| crystal | space group | system | method | remark | result |
|---|---|---|---|---|---|
| amorphous Ge72Ti16Si12 oxide | - | - | ML-r2SCAN+rVV10 | a learned potential made the glass | modulus of elasticity in tension 47 GPa |
| FeCu8Si | I4/m | - | ML-r2SCAN | - | resistivity ρ at 300 K 11 μΩ-cm |
| Mg2SnI6 | P3c1 | - | ML-r2SCAN+rVV10 | - | hole effective mass 1.3 m0 |
| Y6Ga2N | Fm-3m | - | ML-PBEsol | - | bulk elastic modulus 68 GPa |
| Mg8B5N10Br | Imma | O_N | ML-DD-RSH-CAM | further charges may be stable | charge-state transition level (1+/0) referenced to the VBM 4.8 eV |
| Pb2MnGe2O7 | P-1 | at 300 K | ML-r2SCAN+U | - | lattice contribution to thermal conductivity in the isotopically pure limit 1.2 W/mK |
| Ti4H10Ir4O6 | P21/c | - | ML-r2SCAN+rVV10 | - | formation energy from the elements -1.2 eV per atom |
| melt-quenched amorphous YAlSiON (27.7 at.% Y, 7.7 at.% Al, 5.3 at.% Si, 50.4 at.% O and 8.9 at.% N) | - | - | ML-r2SCAN+rVV10 | a learned potential made the glass | modulus of elasticity in tension 113 GPa |
| Ba2Zn3Si | Cm | (100) surface | an ML model of the study of adsorption in HSE06+D4 (starting from r2SCAN's structures) | - | HSE06-D4 Ead of H -0.5 eV |
| SrC2 | C2/c | Sr migration by the interstitial mechanism, path: the easiest | ML-HSE06 on a learned potential's paths | - | activation energy for migration 0.6 eV |
| amorphous As26Se47Si27 | - | - | an ML model of a learned potential | - | mass density 3.4 g/cc |
| TiHf7W4C12 | Pm | (100) surface | ML-RPBE | - | DFT-RPBE OH adsorption energy -0.9 eV |